Output of a DFT surrogate

We ran ML-r2SCAN on Ga₄V₃Rh (space group P4/mmm) and found that its maximum plasma frequency is 2.94 eV.
When Sc₇GaCo₁₂Bi₄ (space group C2/m) is calculated with ML-r2SCAN, the maximum plasma frequency is 2.56 eV.
When TmAlAs (space group P-62m) is calculated with ML-r2SCAN, the maximum plasma frequency is 4.31 eV.
We ran ML-r2SCAN on Sr₈ZnIn₂ (space group C2/m) and found that its maximum plasma frequency is 1.69 eV.
When Pd5In7 (space group C2) is calculated with ML-r2SCAN, the maximum plasma frequency is 5.00 eV.
When Zr₂TiNi₂ (space group P4/mbm) is calculated with ML-r2SCAN, the maximum plasma frequency is 2.96 eV.
When Ta₁₈Mn₃Al₂Ni₄ (space group Fmm2) is calculated with ML-r2SCAN, the maximum plasma frequency is 2.49 eV.
We ran ML-r2SCAN on V4Ge2N (space group Pbam) and found that its maximum plasma frequency is 3.09 eV.
We ran ML-r2SCAN on Al12Cu9Pt2Rh (space group Pmc21) and found that its maximum plasma frequency is 5.59 eV.
When Zr₄W₃Re₅ (space group Pm) is calculated with ML-r2SCAN, the maximum plasma frequency is 3.43 eV.
When Ca₄MgZn₃ (space group Pmm2) is calculated with ML-r2SCAN, the maximum plasma frequency is 5.53 eV.
We ran ML-r2SCAN on Sc4InGe4 (space group C2/c) and found that its maximum plasma frequency is 2.69 eV.
We ran ML-r2SCAN on Ca6Rh2In (space group Immm) and found that its maximum plasma frequency is 2.41 eV.
We ran ML-r2SCAN on Sr3Ce4Al (space group P4/mmm) and found that its maximum plasma frequency is 1.93 eV.
We ran ML-r2SCAN on Sc₂Ti₃BeNb₃B₁₁ (space group P3m1) and found that its maximum plasma frequency is 4.03 eV.
When Ti₁₇Zn₆Te₃₆ (space group Pnnm) is calculated with ML-r²SCAN+rVV10, the maximum plasma frequency is 1.42 eV.
We ran ML-r2SCAN on Mg₃Cu₄Ga₄ (space group Immm) and found that its maximum plasma frequency is 6.77 eV.
We ran ML-r²SCAN+rVV10 on Li₂MnSbSe₅ (space group Cmc2₁) and found that its maximum plasma frequency is 1.86 eV.
We ran ML-r2SCAN on Fe₆RhN (space group Cmmm) and found that its maximum plasma frequency is 3.87 eV.
We ran ML-r2SCAN on Ba₇Co₂Mg₂ (space group Cmmm) and found that its maximum plasma frequency is 1.79 eV.
When Zr₄SnInN₂ (space group P-6m2) is calculated with ML-r2SCAN, the maximum plasma frequency is 4.83 eV.
We ran ML-r2SCAN on La₃Rh₂Zn (space group P4/mmm) and found that its maximum plasma frequency is 3.97 eV.
We ran ML-r2SCAN on La₃Y₆Sc₂Ni₁₂Pt₄ (space group C2/m) and found that its maximum plasma frequency is 2.94 eV.
We ran ML-r2SCAN on Ca₃Pt₂Pd₃ (space group Cmcm) and found that its maximum plasma frequency is 3.34 eV.
When Ti₄Ta₅ (space group I4/mmm) is calculated with ML-r2SCAN, the maximum plasma frequency is 4.84 eV.
When Pt₂Pd₁₄Te₉ (space group I4/m) is calculated with ML-r2SCAN, the maximum plasma frequency is 2.99 eV.
We ran ML-r²SCAN+rVV10 on Y₆SnBi₂Te₃ (space group C2/m) and found that its maximum plasma frequency is 3.94 eV.
When Sc₄Au₃Al (space group R-3m) is calculated with ML-r2SCAN, the maximum plasma frequency is 3.97 eV.
We ran ML-r2SCAN on Sr₃Th₃Mn₂Ir₂Pt₂ (space group Pm) and found that its maximum plasma frequency is 2.09 eV.
We ran ML-r2SCAN on Cu₂TiS₄ (space group Imma) and found that its maximum plasma frequency is 1.57 eV.
When CuZn₂Sc₆ (space group C2/m) is calculated with ML-r²SCAN+rVV10, the maximum plasma frequency is 2.56 eV.
When CaAlCrMoIr₃ (space group P3m1) is calculated with ML-r2SCAN, the maximum plasma frequency is 2.96 eV.